# Surrogate-model predictions

crystal & symmetry & system & method & remark & result \\
\hline
Hf3SnO8 & P2/c & - & ML-HSE06 & - & electronic permittivity 4.08 \\
non-crystalline Ta0.5Sr0.38Zr0.08Si0.04Ox & - & - & ML-r²SCAN & a learned potential made the glass & static dielectric constant 14.9 \\
TlGeTaS5 & P-1, triclinic & - & ML-r²SCAN & - & electronic permittivity by r2SCAN 7.48 \\
Ti4NbN3 & R-3m, rhombohedral & (01-18) slab & ML-r²SCAN & - & adsorption energy of O by r2SCAN -3.28 eV \\
Zr2Fe3PdN & Fm-3m, cubic & - & ML-r²SCAN & - & plasma frequency 2.23 eV \\
V3Pd on top of Si (001), with W segregation & - & - & ML-r²SCAN & - & interface energy 0.37 J/m² \\
ordered Sr0.5Ca1.5GeO3F2 & P-1, triclinic & - & ML-r²SCAN & - & electronic permittivity 2.79 \\
Sr4Pd3Zn & Pmm2 & - & ML-r²SCAN & - & formation energy -0.53 eV/atom \\
Dy2O2(SO4) & C2/c, monoclinic & (310) slab, from the bulk band edges & ML-r²SCAN & 4f levels left out & ionization energy 7.32 eV \\
GaH2As3O10 & P21/c, monoclinic & - & ML-r²SCAN & - & hole mass 9.1 m_e \\
non-crystalline Te0.69Al0.19Lu0.12Ox & - & - & ML-r²SCAN & a learned potential made the glass & static dielectric constant 15.4 \\
Ba0.5Ca0.5ZrO3–LaScO3 heterointerface, pseudomorphic on NdGaO3(001) & - & - & an ML model of a dielectric-dependent hybrid with spin–orbit coupling & this method failed a lab check & hole barrier from the first layer into the second -0.54 eV \\
non-crystalline Ge0.57La0.21Si0.18Ti0.04Ox & - & - & ML-r²SCAN & a learned potential made the glass & formation energy -2.62 eV/atom \\
GaRh3O6 & P-4, tetragonal & (101) slab & ML-RPBE & - & adsorption energy of CO by RPBE -2.13 eV \\
BZr4Ta2Br12 & P-1, triclinic & (03-1) slab & ML-r2SCAN+rVV10 & - & surface energy 0.25 J/m2 \\
Ag2ZnGe3 & P4/mmm, tetragonal & - & ML-r²SCAN & - & plasma frequency 8.02 eV \\
Ba4NiSi3O12 & R-3m, rhombohedral & - & ML-r2SCAN+U & - & estimated band gap 1.01 eV \\
BaAg2 & Imma & - & ML-r²SCAN & - & phonon-limited resistivity at 300 K 21.8 μΩ cm \\
BaAuSF & Cmme, orthorhombic & - & ML-optB86b-vdW & - & formation energy -2.15 eV/atom \\
NaCuAl2S4 & Pmn21, orthorhombic & - & ML-r²SCAN & - & bulk modulus 63 GPa \\
P21/m MoTe2 (001) on Fd-3m ScCo2 (100) & - & - & ML-r2SCAN+rVV10 & this method failed a lab check & work of separation 1.66 J/m² \\
Pnma GeS (001) on Pnna SnWO4 (010) & - & - & ML-r2SCAN+rVV10 & this method failed a lab check & work of separation 0.28 J/m² \\
Sc7Si3 & R-3, rhombohedral & (Sc_Si + Si_Sc) defect complex, charge: 0 & ML-r²SCAN & - & energy to exchange two nearby atoms 3.09 eV \\
Ca3Bi2S6 & R-3m, rhombohedral & at 300 kelvin & ML-r2SCAN+rVV10 & - & isotopically pure lattice thermal conductivity 3.13 W/(m K) \\